Task: estimate the ML-r²SCAN result for hexagonal Ni1 Ru4 Sb3 (space group P63mc).
Answer: Drude plasma frequency 2.70 eV

Task: estimate the ML-r²SCAN+rVV10 result for trigonal As2 Ca2 Ni1 Te5 (space group P3).
Answer: Drude plasma frequency 1.75 eV

Task: estimate the ML-r²SCAN result for tetragonal Nb1 Pt3 Rh4 Ru7 Sn1 (space group I-4m2).
Answer: Drude plasma frequency 4.28 eV

Q: What does ML-r²SCAN give for tetragonal Al2 Pd4 Sc1 Ti1 (space group P4/mmm)?
A: The Drude plasma frequency is 4.54 eV.